Machine-learning estimates (not calculations)

Calculations on the NiAg2Sr2O2Se2(1 0 3) surface in I4/mmm, tetragonal (from the bulk band edges) with ML-HSE06 yield an ionisation energy of 5.01 eV.

With ML-r²SCAN, we obtain for the Hf3CoS6(10-11) surface in R-3, rhombohedral a work function φ of 4.61 eV.

With ML-r²SCAN, we obtain for crystalline Ni3Pb on amorphous HfSiO4 (remark: a learned potential made the glass; this method failed a lab check) an effective work function of the metal on the dielectric of 4.52 eV.

Calculations on the Ta host with Sn solute at T = 650 K with ML-r²SCAN yield a grain boundary segregation free energy of -0.44 eV.

With ML-r2SCAN+D3, we obtain for glassy As15Sb4Te81 (remark: a learned potential made the glass) a ΔE_form of 0.12 eV atom⁻¹.

Calculations on MgAl2SnAs4 in I-4 with ML-r²SCAN yield an estimated VBM–CBM gap of 1.41 eV.

Calculations on LaBaLiH6 in P3, trigonal with ML-r²SCAN yield an effective mass of holes of 1.28 m_0.

Calculations on the Hf2HgScO2(0001) surface in P6_3/mmc, hexagonal with ML-r²SCAN yield a specific surface energy of 1.34 J/m2.

With ML-r²SCAN, we obtain for glassy 68.7SiO2–22.7La2O3–8.6TiO2 (mol%) (remark: a learned potential made the glass) a static dielectric constant ε0 of 12.0.

With ML-r2SCAN with HSE06 band edges, we obtain for VNi2 on InGaP2(001) (remark: this method failed a lab check) an n-type Schottky barrier of 0.82 eV.

With ML-r²SCAN, we obtain for glassy Si0.74Ge0.12Mg0.09B0.05O1.694N0.127 (remark: a learned potential made the glass) a static dielectric constant ε0 of 4.78.

With ML-r²SCAN, we obtain for Ba4MgHf3O11 in P-1 an effective mass of holes of 2.70 m_0.